Estimates, from a fitted model

For each compound: ML-estimated elastic stiffness constant C12 [gigapascals]; ML-estimated linear thermal expansion coefficient [10⁻⁶/K]
Tb$_2$Si$_2$Se$_7$ is 28, 10.5
TaC$_{0.6825}$B$_{0.2275}$ (No. 225) is 160, 6.8
PCl$_5$ is 3.9, 33.6
AlGe$_3$N$_5$ is 120, 3.6
CuAg4 (Fm-3m) is 100, 18.1
Gd$_{0.3}$Dy$_{0.7}$ is 25, 10.2
W$_6$ErSi$_6$ is 140, 6.9
RbTlSe$_2$ is 13, 25.6